# Properties predicted by machine learning

Compound  Functional  Remark  Mean bond distance [Å]
amorphous Ba54Ta29Hf17 oxide  ML-r2SCAN+rVV10  a learned potential made the glass  2.457
Si0.674C0.261N0.065:H glass (54 at.% H, 2.142 g/cc)  ML-r2SCAN+rVV10  a learned potential made the glass  1.982